ML-r2SCAN meta-GGA gives Er$_2$(C$_2$O$_4$)(HPO$_3$)$_2$·4H$_2$O (P$\bar{1}$) an electron effective mass m* of 13.6 mₑ.
ML-r2SCAN meta-GGA predicts that Ni3Ti on amorphous HfO2 (remark: a learned potential made the glass) has an unrelaxed W$_{sep}$ of 2.74 J/m^2.
ML-r2SCAN+rVV10 predicts that potassium hexachloroplatinate(IV) (K2PtCl6) (Fm-3m, No. 225) (remark: without LO-TO splitting) has a highest phonon wavenumber at q = 0 (without LO–TO splitting) of 343 1/cm.
ML-r2SCAN+rVV10 gives amorphous Pb76Ta24 oxide (remark: a learned potential made the glass) an elastic modulus (E) of 35.7 GPa.